Calculated results with some random noise added

At the approximate r²SCAN level, Ga migration by the interstitial mechanism in SiO2 [P3221] (α-quartz, charge +3) shows a barrier to migration in the [0 0 1] direction of 0.24 eV.

At the approximate HSE06 level, Nb on Hf's site next to S on O's site in monoclinic HfO2 [P21/c] (remark: a level of Nb_Hf–S_O may be missing) shows a (+3/+1) level relative to the valence band maximum of 1.65 eV.

At the approximate HSE06 level, Hf on Al's site next to Zr on Al's site in alpha-Al2O3 [R-3c] shows a (0/−1) level's depth below the conduction band minimum of 1.86 eV.